{"formula": "Ni2Cu8Rh", "sg": "C2/m", "case": "neutral Ni vacancy, Ni-rich", "xc": "ML-r2SCAN", "change of net moment [μB]": 0.00}
{"formula": "CaRh3Si2", "sg": "P6/mmm", "case": "neutral Si-site vacancy, Si-rich conditions", "xc": "ML-r2SCAN", "change of net moment [μB]": 0.00}
{"formula": "CaIr2In9", "sg": "P6/mmm", "case": "neutral Ca vacancy, Ca-rich", "xc": "ML-r2SCAN", "change of net moment [μB]": 0.01}
{"formula": "Sc8Si2P2Pd2C5", "sg": "P-6m2", "case": "neutral P-site vacancy, P-rich conditions", "xc": "ML-r2SCAN", "change of net moment [μB]": 0.00}
{"formula": "ordered MgTe0.5Se0.5", "sg": "R32", "case": "neutral Se-site vacancy, Se-rich conditions", "xc": "ML-r2SCAN+rVV10", "change of net moment [μB]": 0.00}
{"formula": "BaB2Se6", "sg": "Cmce", "case": "neutral B vacancy, B-rich", "xc": "ML-r2SCAN", "change of net moment [μB]": 1.02}
{"formula": "BaTiO3", "sg": "Pm-3m", "case": "neutral O-site vacancy, O-rich conditions", "xc": "ML-r2SCAN", "change of net moment [μB]": 0.00}
{"formula": "Mg2SiO4", "sg": "P4122", "case": "neutral Mg vacancy, Mg-rich", "xc": "ML-r2SCAN", "change of net moment [μB]": 2.06}